Estimates, from a fitted model

For each compound: ML-estimated forbidden gap [eV]; ML-estimated incompressibility [gigapascals]
Pd2MnO2Cu1.5S1.8Ti0.2 is 0.9 110
PrSiS3 is 2.8 57
K0.86Tl0.14AsSe2 is 1.8 17
Ge0.2Pb0.8Se0.9S0.1 is 0.54 39
SnSb3AsS7 is 1.5 29
CdSe0.85S0.15 is 1.8 54
Rh2HgSe4 is 0.69 90
Cu3Cd2In3S7.6Se0.4 is 1.6 63
SmNa3S3 is 3.2 37
ZnMg7Te8 (F-43m) is 3.2 40
WSe1.9S0.1 is 1.6 52
Li2Eu3Ge2Se8 is 2.0 36
Cd0.98Zn0.02O is 2.5 150
Dy3Co3Rb5S10 is 1.9 35
CaIn2P4O14 (C2/c) is 4.6 72
InHoMg2Te5 is 1.3 33